Estimated by a model fitted to DFT

When hexagonal MoN (10-10) grown on monoclinic NdS<sub>2</sub> (100) is calculated with ML-r2SCAN+rVV10 (remark: this method failed a lab check: work of separation), the work of separation is 1.37 J/m².

When trigonal MgI<sub>2</sub> (0001) grown on monoclinic Ta<sub>2</sub>O<sub>5</sub> (100) is calculated with ML-r2SCAN+rVV10, the work of separation is 0.26 J/m².

We ran ML-r2SCAN+rVV10 on La-ended La<sub>2</sub>SiO<sub>5</sub> (010) (X1 oxyorthosilicate structure) covered by Ir (111) (remark: this method failed a lab check: a work of adhesion's change between two substrates) and found that its work of separation is 1.08 J/m².

We ran ML-r2SCAN+rVV10 on tetragonal Hf<sub>3</sub>Ge (100) grown on cubic MgSe (100) (remark: this method failed a lab check: work of separation) and found that its work of separation is 1.69 J/m².